Surrogate-model predictions

Within ML-estimated r²SCAN+rVV10, kagome CoSn(0001) on a CsCl-type TmTl(111) substrate is found to have a work per unit area to separate the interface into two free surfaces of 3.03 J/m^2.
Within ML-estimated r²SCAN+rVV10, TiO2(110) [P42/mnm] on a cubic BP(110) substrate is found to have a work per unit area to separate the interface into two free surfaces of 0.88 J/m^2.
Within ML-estimated r²SCAN+rVV10, rhombohedral Zr3O(10-11) on a cubic ZnAl2O4(100) substrate (remark: this method failed a lab check: work of separation) is found to have a work per unit area to separate the interface into two free surfaces of 3.48 J/m^2.
Within ML-estimated r²SCAN+rVV10, α-Ti3AlC2(0001) on an anti-ThCr2Si2-type La2BiO2(103) substrate is found to have a work per unit area to separate the interface into two free surfaces of 2.48 J/m^2.
tetragonal CuAlS2(101) on a monoclinic HfZrO4(102) [ferroelectric hafnia (210)] substrate was studied in ML-estimated r²SCAN+rVV10, where its work per unit area to separate the interface into two free surfaces equals 1.59 J/m^2.
monoclinic MoO2(010) on a L12 ScRh3(111) substrate was studied in ML-estimated r²SCAN+rVV10, where its work per unit area to separate the interface into two free surfaces equals 2.85 J/m^2.
cubic TmMg(100) on a hexagonal GaN(10-10) substrate was studied in ML-estimated r²SCAN+rVV10 (remark: this method failed a lab check: work of separation), where its work per unit area to separate the interface into two free surfaces equals 2.99 J/m^2.
Within ML-estimated r²SCAN+rVV10, tetragonal Ti2N(110) on a rhombohedral Bi(01-12) substrate is found to have a work per unit area to separate the interface into two free surfaces of 2.87 J/m^2.
rhombohedral YOF(01-12) on a trigonal SnS2(0001) substrate was studied in ML-estimated r²SCAN+rVV10, where its work per unit area to separate the interface into two free surfaces equals 0.4 J/m^2.
Within ML-estimated r²SCAN+rVV10, Pm-3m SrTl(111) on P3121 AlPO4(0001) (remark: this method failed a lab check: work of separation) is found to have a work per unit area to separate the interface into two free surfaces of 1.78 J/m^2.
cubic BaSnO3(100) on an anti-Ruddlesden–Popper Ca4Bi2O(001) substrate was studied in ML-estimated r²SCAN+rVV10, where its work per unit area to separate the interface into two free surfaces equals 1.72 J/m^2.
Within ML-estimated r²SCAN+rVV10, cubic Sr3SnO(110) on a hexagonal Nb5N6(10-10) substrate is found to have a work per unit area to separate the interface into two free surfaces of 1.77 J/m^2.
fcc Cu(110) on a cubic Cu3VS4(110) substrate was studied in ML-estimated r²SCAN+rVV10 (remark: this method failed a lab check: work of separation), where its work per unit area to separate the interface into two free surfaces equals 1.59 J/m^2.
trigonal Ni2In3(01-11) on a L12 NbIr3(110) substrate was studied in ML-estimated r²SCAN+rVV10, where its work per unit area to separate the interface into two free surfaces equals 3.56 J/m^2.
zinc-blende AlSb(110) on a rhombohedral CdCN2(01-12) substrate was studied in ML-estimated r²SCAN+rVV10, where its work per unit area to separate the interface into two free surfaces equals 0.57 J/m^2.
tetragonal ZrH2(101) on a hexagonal Hf(10-10) substrate was studied in ML-estimated r²SCAN+rVV10, where its work per unit area to separate the interface into two free surfaces equals 2.72 J/m^2.
Pm-3m NdCd(110) on P63/mmc AuSn(10-11) was studied in ML-estimated r²SCAN+rVV10, where its work per unit area to separate the interface into two free surfaces equals 2.12 J/m^2.
Within ML-estimated r²SCAN+rVV10, trigonal NiTe2(0001) on a kagome CoSn(10-10) substrate is found to have a work per unit area to separate the interface into two free surfaces of 1.48 J/m^2.
Within ML-estimated r²SCAN+rVV10, Fm-3m Cu(111) on R3m Ga3PO7(11-20) (remark: this method failed a lab check: work of separation) is found to have a work per unit area to separate the interface into two free surfaces of 1.89 J/m^2.
Within ML-estimated r²SCAN+rVV10, Pbcn Mo2C(010) on Pm-3m FeRh(110) is found to have a work per unit area to separate the interface into two free surfaces of 4.02 J/m^2.
Within ML-estimated r²SCAN+rVV10, cubic FeRh(110) on a cubic LaRh2(110) substrate is found to have a work per unit area to separate the interface into two free surfaces of 3.62 J/m^2.
rhombohedral RbTmO2(0001) on a rhombohedral CaPtF6(01-12) substrate was studied in ML-estimated r²SCAN+rVV10, where its work per unit area to separate the interface into two free surfaces equals 0.92 J/m^2.
Within ML-estimated r²SCAN+rVV10, tetragonal Mo5Si3(101) on a tetragonal CdSnAs2(110) substrate (remark: this method failed a lab check: work of separation) is found to have a work per unit area to separate the interface into two free surfaces of 2.08 J/m^2.
Within ML-estimated r²SCAN+rVV10, hexagonal LaGa2(10-12) on a B2 YAg(110) substrate is found to have a work per unit area to separate the interface into two free surfaces of 2.09 J/m^2.